Values estimated by a neural network for materials that may not exist (not first-principles results)

[ML-r2SCAN with HSE06 band edges] Ag2InGaO4 (C2/m), Ag on Ga's site, in the growth that favours it most (remark: further charges may be stable): defect formation energy at mid-gap = 2.14 eV
[ML-DFT (r2SCAN)] tetragonal PtNiCo2N(113) slab (P4/mmm): E_surf = 1.92 J/m²
[ML-DFT (r2SCAN)] monoclinic Tl2Na4Ra3O12 (Cc): valence-band hole effective mass = 9.8 m_0
[ML-r2SCAN with HSE06's shift] melt-quenched amorphous Ta-Nb-Ge (3 at.% Nb and 3 at.% Ge, balance Ta) (remark: a learned potential made the glass; this method failed a lab check): predicted Tauc gap = 2.81 eV
[ML-DFT (r2SCAN)] Mg2CuIn (P4/mmm), (001) surface: E_surf = 0.71 J/m²
[an ML model of the study of adsorption in HSE06 (starting from r2SCAN's structures)] orthorhombic MnB(111) slab (Cmcm): HSE06 adsorption energy of CO = -1.42 eV
[ML-r2SCAN with HSE06 band edges] CoAs on β-Ga2O3(001) (remark: this method failed a lab check): n-type Schottky barrier height = 1.03 eV
[ML-r2SCAN+rVV10 with HSE06 band edges] monolayer Bi2Se3 supported on Ag(100) (remark: this method failed a lab check): n-type Schottky barrier height = -0.89 eV